Within ML-r²SCAN+rVV10, 2L-AuSI (remark: this method failed a lab check) is found to have a work of separation of 0.264 J/m².
2L-Mn₃Te₄ was studied in ML-r²SCAN+rVV10 (remark: this method failed a lab check), where its work of separation equals 0.505 J/m².
bilayer ZrNI was studied in ML-r²SCAN+rVV10 (remark: this method failed a lab check), where its work of separation equals 0.261 J/m².
2L-CoTe was studied in ML-r²SCAN+rVV10 (remark: this method failed a lab check), where its work of separation equals 0.368 J/m².